NaAcY2Tl2S6 in C2/m was studied in ML-HSEsol, where its static permittivity equals 19.9.
Within ML-r2SCAN+U, with HSE06's ε∞, Ca$_3$ZnCoO$_6$ in Cc, No. 9 is found to have a static permittivity of 15.1.
KFeO(CO$_3$) in Pnma, No. 62 was studied in ML-r2SCAN+U and HSE06, where its static permittivity equals 9.7.
Nb$_2$InCo$_2$Sb in I$\bar{4}$2d, No. 122 was studied in ML-r2SCAN, where its static permittivity equals 36.7.
Within ML-r2SCAN+rVV10 and HSE06, KPrSnTe$_3$ in P3m1, No. 156 is found to have a static permittivity of 28.1.
K$_2$GeP$_2$ in Ibam, No. 72 was studied in ML-r2SCAN and r2SCAN+rVV10, where its static permittivity equals 9.6.
Hf$_3$ZrZn$_4$O$_{12}$ in P2$_1$, No. 4 was studied in ML-r2SCANh, where its static permittivity equals 20.9.
Within ML-r2SCAN+U and HSE06, Sr$_2$WO$_4$ in P4$_1$22, No. 91 is found to have a static permittivity of 14.8.
YMg(SO$_4$)(OH)$_3$ in Pnma, No. 62 was studied in ML-r2SCAN+U and HSE06, where its static permittivity equals 8.0.
Within ML-HSE06, DyLuTeO$_2$ in Pmn2$_1$, No. 31 is found to have a static permittivity of 17.3.
LiYMgWN4 in I-4 was studied in ML-r2SCAN, where its static permittivity equals 14.0.
Rb$_3$NpO$_4$(OH)$_2$·3H$_2$O in C2/c, No. 15 was studied in ML-r2SCAN, where its static permittivity equals 7.2.